Calculated results with some random noise added

Calculations on a vacancy of La next to a vacancy of O in hexagonal La2O3 (space group P-3m1) with approximate HSE06 yield a binding energy associated with v_La(-3) + v_O(+2) → v_La–v_O(-1) of 1.45 eV.

With approximate HSE06, we obtain for the nearest-neighbour configuration of the Si monovacancy and one H atom in an interstitial position in 3C-SiC (space group F-43m) (remark: v_Si–H_i can rearrange into a lower defect) an energy of the 0/-1 transition above the valence band top of 1.7 eV.

With approximate HSE06, we obtain for the H_i-N_i complex in monoclinic HfO2 (remark: H_i–N_i can rearrange into a lower defect; N_i can rearrange into a lower defect) a binding energy with the Fermi level at the host's own trapped hole's level of -0.3 eV.

With approximate HSE06, we obtain for Ca at a site normally held by La and the Al vacancy side by side in rhombohedral perovskite LaAlO3 (remark: the host may rearrange around Ca_La–v_Al(+1); a lower state of Ca_La–v_Al(+1) may be missing; the host may rearrange around Ca_La–v_Al(0)) a transition level above valence band (+1/0) of 0.88 eV.